Values estimated by a neural network for materials that may not exist.

formula  symmetry  system  theory  remark  result
La4N2Se3  Pnnm  neutral La vacancy  ML-r2SCAN  -  change in net magnetic moment per vacancy 0.97 μB
CdIrTeO6  P312  -  ML-r²SCAN and HSE06  -  largest longitudinal piezoelectric stress constant 0.2 C/m2
MnScGaSe3  P21/m  -  ML-r²SCAN+rVV10  -  energy distance to the next-lowest conduction band with the same spin orientation 0.1 eV
Na2Ni(OH)4  No. 33  -  ML-r2SCAN  -  energy distance to the next-lowest conduction band with the same spin orientation 0.1 eV
RbBaTiTaO6  P63/mmc  -  ML-r2SCAN  -  r²SCAN bandgap excluding SOC 2.2 eV
ZrGe on Ge(001)  -  -  ML-r²SCAN with HSE06 band edges  this method failed a lab check  hole barrier height 0.2 eV
Co5Mn4Rh  No. 1  -  ML-r2SCAN  -  max. plasma freq. 3.5 eV
Sr2Gd(CO3)2F3  No. 60  -  ML-r2SCAN  -  hole mass parallel to the c-axis 14 m₀